Output of a DFT surrogate for possibly hypothetical materials:

Calculations on SrLaHfIrO6 (space group #7) with ML-DFT-HSE06 yield an estimated band gap of 3.6 eV.

With ML-GW (G0W0@r2SCAN), we obtain for La3YZn2F16 (space group I-4) an estimated band gap of 10.7 eV.

With ML-DFT-HSE06, we obtain for Y2GeBr2 (space group #166) an estimated band gap of 0.6 eV.

With ML-DFT-HSE06, we obtain for NaZr4Mn2Bi2Se14 (space group #1) an estimated band gap of 0.1 eV.

With ML-HSEsol, we obtain for BeSe (beryllium selenide) (space group #216) an estimated band gap of 3.5 eV.

Calculations on ZnAl3O5 (space group #166) with ML-DFT-HSE06 yield an estimated band gap of 0.1 eV.

With ML-DFT-HSE06, we obtain for CaCdPd2Ce4O12 (space group #47) an estimated band gap of 2.2 eV.

With ML-GW (G0W0@r2SCAN), we obtain for LiAuF4 (lithium tetrafluoroaurate) (space group #15) an estimated band gap of 6.2 eV.